These calculated values have been blurred a little, so none is exact

The K$_\text{i}$-Al$_\text{Si}$ associate in α-quartz SiO$_{2}$ was studied in approximate HSE06 hybrid DFT (remark: the host may rearrange around Al_Si–K_i(-2); some electrons of Al_Si–K_i(-2) may be the host's own; the host may rearrange around K_i(-1)), where its association energy (positive = bound) for Al$_\text{Si}$′ + K$_\text{i}$′ ⇌ (Al$_\text{Si}$–K$_\text{i}$)′′ equals -0.04 eV.
The O$_\text{i}$-Zr$_\text{Hf}$ associate in HfO$_{2}$ (Pca2$_{1}$, #29) was studied in approximate HSE06 hybrid DFT, where its association energy (positive = bound) for neutral defects equals -0.05 eV.